Estimates, from a fitted model

# ML-estimated lattice constant c [Angstrom]; ML-estimated atomic volume [Å³]
Co0.25Ti0.25Ni0.75S2 (P-3m1) | 7.9 16.13
TbLa2N2 (P4/mbm) | 14.8 20.8
AlNiPd2Sb2 (I-42d) | 8.0 17.71
PdTe0.9Bi0.1 (P63/mmc) | 9.1 21.3
Ce3PdSb5 (P63/mcm) | 7.3 27.3
ScGa3C3 (P63mc) | 17.2 12.30
GdFeIr4 (P6/mmm) | 4.63 16.52
Ba2TlIr2F11 (I4/mmm) | 10.6 15.86
Mg3Si3BI3F3 (P63/m) | 11.7 23.7
EuZn2N2 (P-3m1) | 6.4 13.60
Rb1.48Mg1.5Ti6.5O16 (I4/m) | 8.4 12.48
EuAl0.6Ga3.4 (I4/mmm) | 11.1 20.8
Sn4Ir3 (R-3m) | 19.3 19.44
Nb2TlC (P63/mmc) | 14.3 15.82
Ga0.1Al1.86Ni3.1Se1.18S0.72 (R-3m) | 13.8 14.53
SiPPt5 (P4/mmm) | 6.8 14.64
BAsCd3O3 (P63/mmc) | 12.0 16.88
Au1.05Pt0.95 (P4/mmm) | 5.8 15.88
GaPt5I2 (I4/mmm) | 16.1 20.7